At the ML-r2SCAN+rVV10 level, a Nb2AuTe6(40-3) slab (C2/m) shows an electron work function of 4.97 eV. At the ML-r2SCAN+rVV10 level, K2Mg4U3Se6S3 (P-6m2) shows a ΔE_f of -1.61 eV atom⁻¹. According to ML-r2SCAN, quasi-harmonic to first order, SrGa2Si2O8 (C2/c) has a direction-averaged linear expansion coefficient α_L(300 K) computed with the r2SCAN functional of 4.3 10⁻⁶/K. At the ML-DFT (r2SCAN) level, NiIn2O4 (Fd-3m) (T/K = 300) shows a lattice thermal conductivity κ_l in the absence of isotopic disorder of 21.1 W/(m K). According to ML-r2SCAN with HSE06 band edges, Pd3P on ZnSe(110) (remark: this method failed a lab check) has a φ_Bn of 1.11 eV. According to ML-DFT (r2SCAN), FeScGaAlN4 (P-1) has an elastic shear modulus of 88 GPa. At the ML-DFT (r2SCAN) level, amorphous SiO2/HfO2 with an oxide layer of Sr, at 10.9×10¹⁴ cations/cm² (remark: a learned potential made the glass; this method failed a lab check; the HfO2 is largely crystalline) shows a threshold voltage shift of -1.148 V. According to ML-r2SCAN+rVV10, quasi-harmonic to first order, LaSb2 (Cmce) has a direction-averaged linear expansion coefficient α_L(300 K) computed with the r2SCAN functional of 11.9 10⁻⁶/K. According to ML-r2SCAN with HSE06 band edges, As substituting for P (As_P) in Mg2PBr (I41/amd) (remark: further charges may be stable) has a trap level E_t − E_v (+1/0) of 0.28 eV. At the ML-HSE06 + spin-orbit coupling level, the In0.0625Al0.0625Ga0.875As0.625P0.3125Sb0.0625/InxGa1−xAs (x = 0.25) heterojunction, coherently strained to (110)-oriented GaAs (remark: this method failed a lab check) shows a ΔE_v (In0.0625Al0.0625Ga0.875As0.625P0.3125Sb0.0625 relative to In0.25Ga0.75As) of -0.18 eV. According to ML-DFT (r2SCAN), a-Fe39Co35B26 (at.%) (remark: a learned potential made the glass) has a formation energy of -0.01 eV atom⁻¹. According to ML-HSE06 + spin-orbit coupling, the Si/AlxGa1−xAs (x = 0.5625) heterojunction, coherently strained to (110)-oriented Si (remark: this method failed a lab check) has a ΔE_c (Al0.5625Ga0.4375As relative to Si) of 0.18 eV. At the ML-hybrid DFT (HSE06) level, N on O's site in Ba2LaPuO6 (P21/c) (remark: further charges may be stable) shows a trap level E_t − E_v (+1/0) of 1.24 eV. At the ML-r2SCAN+rVV10 level, MgCN2 (P21/c) (remark: without LO-TO splitting) shows a top zone-centre optical mode of 2178 cm⁻¹. At the ML-DFT (r2SCAN) level, a Pd3SnO8(103) slab (I-42m) shows a surface energy per unit area of 1.33 J/m². At the ML-DFT (r2SCAN) level, BaSrCu2S3 (Pmmm) shows a direction-averaged coefficient of linear thermal expansion (CLTE) at 300 K of 17.1 10⁻⁶/K.